Machine-learning estimates, not calculations

| Compound | Theory | Remark | Ideal work of separation (W_sep) [J m⁻²] |
|---|---|---|---|
| P21/m Ir4Si5(001) on F-43m GaSb(110) | estimated r2SCAN+rVV10 | this method failed a lab check: work of separation | 1.57 |
| cubic CeO2(111) covered by hexagonal NbSi2(0001) | estimated r2SCAN+rVV10 | this method failed a lab check: work of separation | 1.94 |
| fcc Rh(100) covered by orthorhombic YGe3(001) | estimated r2SCAN+rVV10 | - | 4.12 |
| tetragonal CuInSe2(101) covered by CsCl-type TmTl(110) | estimated r2SCAN+rVV10 | this method failed a lab check: work of separation | 1.66 |
| R-3m Bi(01-12) on Pnma Rb2ZnCl4(001) | estimated r2SCAN+rVV10 | this method failed a lab check: work of separation | 0.19 |
| monoclinic MgV2O6(001) covered by rhombohedral RhF3(01-12) | estimated r2SCAN+rVV10 | - | 0.83 |
| I4/mmm MoSi2(101) on Fm-3m Ag(110) | estimated r2SCAN+rVV10 | - | 2.5 |
| rhombohedral GeSb2Te4(0001) covered by palmierite-type Ba3P2O8(0001) | estimated r2SCAN+rVV10 | - | 0.25 |